* In0.1875Ga0.8125As/In0.0625Al0.9375As on In0.27Ga0.73As(110): ML-HSE06 with spin–orbit coupling (remark: this method failed a lab check) conduction-band edge of In0.0625Al0.9375As above that of In0.1875Ga0.8125As 0.58 eV
* a-CaO-P2O5-SiO2 (molar ratio 51.9:23.5:24.7): ML-r2SCAN+rVV10 (remark: a learned potential made the glass) energy of formation -2.98 eV/atom
* ScRh on 4H-SiC(0001): ML-r2SCAN with HSE06 band edges (remark: this method failed a lab check) electron Schottky barrier 1.40 eV
* BaIr6Si4 (P6/mmm, hexagonal): ML-r2SCAN, quasi-harmonic to first order direction-averaged linear expansion coefficient α_L(300 K) computed with the r2SCAN functional 7.1 ppm/K